Values estimated by a neural network for real and hypothetical materials:

At the ML-r2SCAN level, Ta<sub>5</sub>Ru<sub>6</sub>Pd (space group Immm) shows an estimated band gap with spin-orbit coupling of 0.00 eV.